Approximate values from a learned model (not first-principles results):

When the interface between CuZn (110) and HfSiO<sub>4</sub> (100) is calculated with ML-r²SCAN+rVV10 with HSE06 band edges, the barrier height Φ<sub>Bn</sub> is 2.55 eV. We ran ML-r²SCAN+rVV10 with HSE06 band edges on the interface between Pb (001) and MgF<sub>2</sub> (110) and found that its barrier height Φ<sub>Bn</sub> is 2.34 eV. We ran ML-r²SCAN+rVV10 with HSE06 band edges on the interface between Zr (0001) and Sc<sub>2</sub>Si<sub>2</sub>O<sub>7</sub> (110) and found that its barrier height Φ<sub>Bn</sub> is 1.36 eV. When the interface between Hf (0001) and SrMoO<sub>4</sub> (112) is calculated with ML-r²SCAN+rVV10 with HSE06 band edges, the barrier height Φ<sub>Bn</sub> is 0.68 eV.